Estimates from a network trained on simulations for possibly hypothetical materials (not simulated directly).

| crystal | symmetry | functional | in-plane electron effective mass m*_ab [m0] |
|---|---|---|---|
| KLaMo2O8 | P-3m1, trigonal | ML-r2SCAN+U | 1.59 |
| CsLi2TcO4 | I-42m, tetragonal | ML-r2SCAN meta-GGA | 2.79 |
| CuSr14ZnO16 | P4/mmm, tetragonal | ML-r2SCAN meta-GGA | 10.1 |
| AlCrWO6 | P-31c | ML-r2SCAN+U | 2.34 |
| Ac4B2Se3O6 | P-3, trigonal | ML-r2SCAN meta-GGA | 1.16 |
| Cs2SrAt2Cl2 | I4/mmm, tetragonal | ML-r2SCAN+rVV10 | 0.33 |
| trisodium trithioarsenite | R-3c, rhombohedral | ML-r2SCAN meta-GGA | 1.80 |
| LuOF | R-3m | ML-r2SCAN meta-GGA | 1.23 |
| Ca2ZnMoO6 | P-4m2, tetragonal | ML-r2SCAN meta-GGA | 1.65 |
| K2Sr2Si2O7 | P-31m | ML-r2SCAN meta-GGA | 0.47 |
| RbAuBr2 | R-3m, rhombohedral | ML-r2SCAN+rVV10 | 0.77 |
| Hf2NpTa6O21 | P6_3/mcm, hexagonal | ML-r2SCAN meta-GGA | 15.4 |